These calculated values have been blurred a little, so none is exact.

The binding energy (positive if they attract) (Mg_Si(-1) + N_C(+1) → Mg_Si–N_C(0)) for a nitrogen dopant on a carbon site complexed with a magnesium dopant on a silicon site in 4H-silicon carbide (P6_3mc), according to approximate hybrid DFT (HSE06), is about 1.65 eV.
Going by approximate DFT (r2SCAN), the segregation energy (from the interior of GaAs) for Sc in place of Al or Ga at the interface of Al0.25Ga0.75As on GaAs(001) (0.78×10¹⁴ per cm²) should be about -0.08 eV.
Note on Br dissolved in Ta at 650 K: free energy of segregation to grain boundaries with approximate DFT (r2SCAN) is -1.40 eV.
The approximate r2SCAN+rVV10 with HSE06 band edges data give the hole barrier for Fm-3m Ir(111) on P63mc CdS(10-10) (remark: this method failed a lab check: a barrier's change between two metals on one substrate) as about 1.81 eV.
At the approximate r2SCAN+rVV10 with HSE06 band edges level, the electron barrier for the ScAl3(100) (Pm-3m)/AlSb(100) (F-43m) contact (remark: this method failed a lab check: a barrier's change between two metals on one substrate) is 0.30 eV.
The value we adopt for the approximate HSE06 + SOC hole barrier from the first layer into the second of the Ge0.90625Sn0.09375/Si0.5Ge0.5 heterojunction grown on Ge(001) is about 0.56 eV.
Within the approximate r2SCAN+rVV10 with HSE06 band edges approximation, the electron barrier for monolayer SnSe2 on VSe2 (remark: this method failed a lab check: a barrier's change between two contacts, against spectra) takes the value 0.5 eV.
[approximate hybrid DFT (HSE06)] The metastable transition level above valence band (-3/-4) for a magnesium dopant on a zirconium site complexed with a magnesium dopant on a zirconium site in monoclinic zirconia (P2_1/c) is about 1.7 eV.
Evaluating the hole barrier for the LaSn3(100) (Pm-3m)/CdP2(100) (Pna2_1) contact (remark: this method failed a lab check: a barrier's change between two metals on one substrate) with approximate r2SCAN+rVV10 with HSE06 band edges gives 1.05 eV.
The approximate r2SCAN+rVV10 with HSE06 band edges functional places the conduction offset (film less substrate) for the CaMoO4(101) (I4_1/a)/SnWO4(110) (Pnna) heterojunction at about 2.8 eV.
Modelling a silicon dopant on an arsenic site complexed with a carbon dopant on an arsenic site in cubic boron arsenide with approximate hybrid DFT (HSE06), one finds that the binding energy (positive if they attract) (between neutral defects) is -0.87 eV.
With approximate r2SCAN with HSE06 band edges, the electron barrier for V3B2 on a ZnO(000-1) substrate (remark: this method failed its lab check) is 0.34 eV.
For hydrogen at an interstitial site complexed with a hafnium monovacancy in ferroelectric orthorhombic hafnium oxide (remark: v_Hf can rearrange into a lower defect), the binding energy (positive if they attract) (v_Hf(-2) + H_i(+1) → v_Hf–H_i(-1)) expected from approximate DFT (r2SCAN) is about 1.6 eV.
The transition level below conduction band (0/-1) for a lithium dopant on an aluminum site complexed with a gallium dopant on an aluminum site in wurtzite aluminum nitride (P6_3mc), according to approximate hybrid DFT (HSE06), is 4.02 eV.
Within approximate hybrid DFT (HSE06), the transition level above valence band (-1/-2) for an oxygen monovacancy complexed with a magnesium dopant on a scandium site in cubic scandium oxide (remark: at or just beyond a band edge in HSE06) comes to about 5.9 eV.
For the shift of the electron barrier of the P-doped a-Ti0.50Si0.50/Si contact (wide sample 6, dopant on Si site 5 in plane 1, coordination: 1 Ti + 4 Si), approximate r2SCAN (VASP, unrelaxed, cells: 2) yields -0.12 eV.
The approximate hybrid DFT (HSE06) prediction for the binding energy (positive if they attract) (between neutral defects) of a molybdenum monovacancy complexed with a selenium dopant on a sulfur site in 2H-molybdenum disulfide is about 0.27 eV.
